Estimated by a model fitted to DFT

When the Re-Ca pair ($\mathrm{Re_{Hf}}$–$\mathrm{Ca_{Hf}}$) in hafnium oxide (HfO$_{2}$) (space group Pca2$_{1}$) is calculated with ML-estimated DFT-HSE06, the binding energy for neutral defects (positive means attraction) is 5.18 eV. We ran surrogate DFT-HSE06 on the vacancy-S pair ($\mathrm{V_{O}}$–$\mathrm{S_{O}}$) in antiferrodistortive strontium titanate and found that its binding energy for ($\mathrm{S_{O}}$-$\mathrm{V_{O}}$) (q = +4) from $\mathrm{S_{O}}$ (q = +2) + $\mathrm{V_{O}}$ (q = +2) (positive means attraction) is 0.23 eV. We ran estimated DFT-HSE06 on the vacancy-C pair ($\mathrm{V_{Al}}$–$\mathrm{C_{Al}}$) in theta-alumina and found that its binding energy for neutral defects (positive means attraction) is 4.88 eV. When Cd on In's site next to Zn on Ga's site in InGaZnO4 (space group P2/m) (an ordered alloy) is calculated with estimated DFT-HSE06, the binding energy for ($\mathrm{Cd_{In}}$-$\mathrm{Zn_{Ga}}$) (q = 0) from $\mathrm{Cd_{In}}$ (q = 0) + $\mathrm{Zn_{Ga}}$ (q = 0) (positive means attraction) is 0.22 eV. We ran surrogate DFT-HSE06 on the F-Se pair ($\mathrm{F_{i}}$–$\mathrm{Se_{Te}}$) in zinc-blende ZnTe and found that its binding energy for ($\mathrm{Se_{Te}}$-$\mathrm{F_{i}}$) (q = -1) from $\mathrm{Se_{Te}}$ (q = 0) + $\mathrm{F_{i}}$ (q = -1) (positive means attraction) is 0.14 eV. When C on O's site next to Cu on Ga's site in β-Ga2O3 (space group C2/m) is calculated with ML-predicted DFT-HSE06, the binding energy for ($\mathrm{C_{O}}$-$\mathrm{Cu_{Ga}}$) (q = +4) from $\mathrm{C_{O}}$ (q = +4) + $\mathrm{Cu_{Ga}}$ (q = 0) (positive means attraction) is 3.96 eV. We ran ML-DFT-HSE06 on the F-La pair ($\mathrm{F_{i}}$–$\mathrm{La_{Ga}}$) in alpha-gallium nitride and found that its binding energy for E$_{F}$ at the CBM (positive means attraction) is 0.73 eV. When the Fe-As pair ($\mathrm{Fe_{Al}}$–$\mathrm{As_{N}}$) in wurtzite aluminum nitride (space group P6$_{3}$mc) is calculated with ML-estimated DFT-HSE06, the binding energy for ($\mathrm{As_{N}}$-$\mathrm{Fe_{Al}}$) (q = +1) from $\mathrm{As_{N}}$ (q = +1) + $\mathrm{Fe_{Al}}$ (q = 0) (positive means attraction) is 1.16 eV.